Surrogate-model predictions for materials that may not exist.

We ran ML-r²SCAN on Y$_2$Sc$_2$SnGe$_2$ (space group R3m, rhombohedral) and found that its G is 43.3 GPa.

When SrCuAs(11$\bar{2}$0) (P6$_3$/mmc) covered by SrHg(100) (Pm$\bar{3}$m), fit 3 is calculated with ML-r2SCAN+rVV10 (remark: this method failed a lab check), the separation work is 1.29 J m⁻².